Calculated results with some random noise added

approximate HSE06 run on monoclinic HfO2 [P21/c], Al atom occupying a Hf site next to a Cu_i interstitial finished: E_B (neutral) = 5.26 eV
approximate HSE06 run on α-Al2O3, La occupying one Al site paired with C at a site normally held by O at nearest-neighbour distance finished: complex binding energy for total charge -1 = 0.37 eV
approximate HSE06 run on wurtzite GaN [P63mc], complex of substitutional aluminum on the gallium sublattice and an extra, interstitial nitrogen atom finished: pair binding energy (Al_Ga(0) + N_i(+2) → Al_Ga–N_i(+2)) = 0.07 eV
approximate HSE06 run on wurtzite AlN, substitutional germanium on the aluminum sublattice paired with an Y_Al substitution finished: binding energy of the +1 complex = 0.07 eV
approximate HSE06 run on beta-Si3N4, first-neighbour pair formed by a single P atom replacing Si and Si substituting for N (remark: P_Si–Si_N(-2) can rearrange into a lower defect; P_Si–Si_N can rearrange into a lower defect) finished: binding energy for P_Si(-1) + Si_N(-1) → P_Si–Si_N(-2) = 3.21 eV
approximate HSE06 run on 4H-SiC, C on Si's site next to interstitial O (remark: C_Si–O_i(+3) can rearrange into a lower defect; the host may rearrange around C_Si–O_i(+3); C_Si–O_i can rearrange into a lower defect) finished: energy gain upon C_Si(0) + O_i(+1) + 2 h⁺ → C_Si–O_i(+3) = 1.99 eV
approximate HSE06 run on 2H-WS2 [P63/mmc], Ta on the W sublattice next to the N-on-S substitution finished: binding energy (positive if they attract) (N_S(0) + Ta_W(-1) → N_S–Ta_W(-1)) = 0.01 eV
approximate HSE06 run on diamond, vacancy of C next to a vacancy of C finished: binding energy (positive if they attract) (Fermi level at mid-gap) = 3.3 eV
approximate HSE06 run on alpha-quartz SiO2 [P3221], C on O's site next to Hf on Si's site (remark: C_O–Hf_Si(-2) has rearranged away from the named sites) finished: binding energy (positive if they attract) (C_O(-2) + Hf_Si(0) → C_O–Hf_Si(-2)) = 1.33 eV
approximate HSE06 run on bixbyite Sc2O3, Si at a Sc site paired with a Zr_Sc substitution finished: charge-conserving binding energy for Si_Sc(+1) + Zr_Sc(+1) → Si_Sc–Zr_Sc(+2) = 0.06 eV
approximate HSE06 run on silicon, As atom occupying a Si site beside an As atom occupying a Si site finished: binding energy evaluated at the valence band's top = -0.51 eV
approximate HSE06 run on m-ZrO2, Ga on Zr's site next to N on O's site finished: binding energy (positive if they attract) (Ga_Zr(-1) + N_O(+4) → Ga_Zr–N_O(+3)) = 2.66 eV
approximate HSE06 run on wurtzite ZnO [P63mc], S on O's site next to S on O's site (remark: the host may rearrange around S_O(+2)) finished: complex binding energy with E_F at the valence band's top = 1 eV
approximate HSE06 run on zinc-blende GaAs, first-neighbour pair formed by Si occupying one As site and the Se_As substitutional defect finished: binding energy of the neutral pair = 1.62 eV
approximate HSE06 run on diamond-cubic Ge [Fd-3m], As in place of one Ge atom paired with Si substituting for Ge finished: charge-neutral pair binding energy = 0.04 eV
approximate HSE06 run on β-Ga2O3, nearest-neighbor pair of a vacant oxygen site and hafnium in place of one gallium atom finished: Fermi-level-dependent binding energy at the conduction band's bottom = -0.84 eV